Machine-learning estimates, not calculations

surrogate r²SCAN+rVV10 run on P4/mbm Nb3B2(100) on P4/mbm Mo3B2(100) finished: work of separation per unit area = 7.86 J/m²
surrogate r²SCAN+rVV10 run on film of PdTe(10-11) on LaZn5(11-21) finished: work of separation per unit area = 2.21 J/m²
surrogate r²SCAN+rVV10 run on film of Pd3Te2(110) on WS2(0001) (remark: this method failed a lab check: work of separation) finished: work of separation per unit area = 0.34 J/m²
surrogate r²SCAN+rVV10 run on film of AlAs(110) on Ba5Ta4O15(0001) finished: work of separation per unit area = 0.34 J/m²
surrogate r²SCAN+rVV10 run on film of SrTl(110) on ZrSi2(010) finished: work of separation per unit area = 1.88 J/m²
surrogate r²SCAN+rVV10 run on film of TiAl3(101) on tetragonal ZrO2(101) (remark: this method failed a lab check: work of separation) finished: work of separation per unit area = 1.59 J/m²
surrogate r²SCAN+rVV10 run on film of cubic GeTe(110) on CdGeAs2(101) finished: work of separation per unit area = 0.46 J/m²
surrogate r²SCAN+rVV10 run on P42/mnm RuO2(100) on I4/mmm Ba2SnO4(001) (remark: this method failed a lab check: work of separation) finished: work of separation per unit area = 0.55 J/m²
surrogate r²SCAN+rVV10 run on film of NiSb(10-11) on KLaO2(0001) (remark: this method failed a lab check: work of separation) finished: work of separation per unit area = 0.43 J/m²
surrogate r²SCAN+rVV10 run on film of SrHg(110) on SrSnO3(010) (remark: this method failed a lab check: work of separation) finished: work of separation per unit area = 2.16 J/m²
surrogate r²SCAN+rVV10 run on film of Ta(110) on SrGa4O7(001) (remark: this method failed a lab check: work of separation) finished: work of separation per unit area = 2.86 J/m²
surrogate r²SCAN+rVV10 run on film of Si(100) on NaHoS2(10-14) finished: work of separation per unit area = 1.22 J/m²
surrogate r²SCAN+rVV10 run on film of Ti2GaC(10-10) on BaH2(011) (remark: this method failed a lab check: work of separation) finished: work of separation per unit area = 0.99 J/m²
surrogate r²SCAN+rVV10 run on film of α-W(110) on Pm(0001) finished: work of separation per unit area = 3.34 J/m²
surrogate r²SCAN+rVV10 run on film of TiW(100) [bcc (100)] on Co2FeAl(100) finished: work of separation per unit area = 4.66 J/m²
surrogate r²SCAN+rVV10 run on film of ZrTe(10-10) on LiCl(100) (remark: this method failed a lab check: work of separation) finished: work of separation per unit area = 0.21 J/m²
surrogate r²SCAN+rVV10 run on Pm-3m Sc3InN(110) on R3c BiAlO3(11-20) (remark: this method failed a lab check: work of separation) finished: work of separation per unit area = 3.01 J/m²
surrogate r²SCAN+rVV10 run on film of orthorhombic BaTiO3(100) on CsCl(100) finished: work of separation per unit area = 0.59 J/m²
surrogate r²SCAN+rVV10 run on film of WN(0001) on YGe3(001) finished: work of separation per unit area = 3.92 J/m²
surrogate r²SCAN+rVV10 run on R-3m Y2C(10-14) on P-6m2 WN(10-10) finished: work of separation per unit area = 2.47 J/m²
surrogate r²SCAN+rVV10 run on film of rhombohedral LaAlO3(10-14) on NdAlO3(10-14) finished: work of separation per unit area = 3.67 J/m²
surrogate r²SCAN+rVV10 run on Fm-3m LiI(100) on Fd-3m Si(110) finished: work of separation per unit area = 0.34 J/m²
surrogate r²SCAN+rVV10 run on film of CoGa(111) on V3Sb(100) finished: work of separation per unit area = 4.7 J/m²
surrogate r²SCAN+rVV10 run on film of Tc(10-10) on InS(010) (remark: this method failed a lab check: work of separation) finished: work of separation per unit area = 2.94 J/m²